Task: estimate the ML-r2SCAN+U result for CuCo5O8 (R-3m).
Answer: electron mass (along c) 2.6 m_e